Task: estimate the ML-r²SCAN result for Li solute in Cu at 500 K.
Answer: free energy of segregation to grain boundaries -0.25 eV

Task: estimate the ML-r²SCAN result for Be solute in Cu at 500 K.
Answer: free energy of segregation to grain boundaries -0.41 eV

Q: What does ML-r²SCAN give for S in Pt at 750 K?
A: The free energy of segregation to grain boundaries is -1.17 eV.

Q: What does ML-r²SCAN give for Sc solute in Al at 900 K?
A: The free energy of segregation to grain boundaries is -0.36 eV.

Task: estimate the ML-r²SCAN result for Ga in Au at 600 K.
Answer: free energy of segregation to grain boundaries -0.29 eV

Task: estimate the ML-r²SCAN result for Pd in Ti at 800 K.
Answer: free energy of segregation to grain boundaries -0.32 eV

Task: estimate the ML-r²SCAN result for Ru solute in Pd at 700 K.
Answer: free energy of segregation to grain boundaries -0.16 eV

Q: What does ML-r²SCAN give for Cr in hcp Co at 700 K?
A: The free energy of segregation to grain boundaries is -0.17 eV.